Calculated results with some random noise added

approximate HSE06 gives F on O's site next to Ga on Al's site in alpha-Al2O3 (R-3c) a (-/+) defect level above the top of the valence band of 6.29 eV. approximate HSE06 predicts that the F_O-Ge_Y complex in cubic Y2O3 (Ia-3, #206) has a (0/2+) defect level above the top of the valence band of 3.34 eV. approximate HSE06 predicts that the N_O-v_La complex in rhombohedral perovskite LaAlO3 has a (3-/+) defect level above the top of the valence band of 2.1 eV. approximate HSE06 predicts that the B_Ga-Cu_Ga complex in zinc-blende GaAs has a (2-/-) defect level above the top of the valence band of 1.09 eV. approximate HSE06 predicts that the F_O-N_O complex in HfO2 (Pca21, #29) has a (2+/4+) defect level above the top of the valence band of 1.43 eV. approximate HSE06 predicts that the Au_Si-Sn_Si complex in diamond cubic Si has a (0/+) defect level above the top of the valence band of 0.59 eV. approximate HSE06 predicts that the P_Si-Y_Hf complex in zircon-type HfSiO4 (remark: some electrons of P_Si–Y_Hf(-4) may be the host's own; P_Si–Y_Hf(-4) may not be converged) has a (4-/2-) defect level above the top of the valence band of 7.04 eV. approximate HSE06 predicts that the Li_Ga-Zr_Ga complex in monoclinic Ga2O3 has a (0/+) defect level above the top of the valence band of 0.9 eV. approximate HSE06 predicts that the Ca_Al-Zr_Al complex in w-AlN has a (0/+) defect level above the top of the valence band of 0.34 eV. approximate HSE06 gives the Al_Sc-N_O complex in cubic Sc2O3 (Ia-3, #206) (remark: the host may rearrange around Al_Sc–N_O(+3)) a (3+/4+) defect level above the top of the valence band of 1.25 eV. approximate HSE06 gives the N_O defect in tetragonal GeO2 a (-/0) defect level above the top of the valence band of 1.97 eV. approximate HSE06 predicts that the Cl_S-Ta_Mo complex in molybdenite (MoS2) (P63/mmc, #194) has a (-/0) defect level above the top of the valence band of 1.37 eV.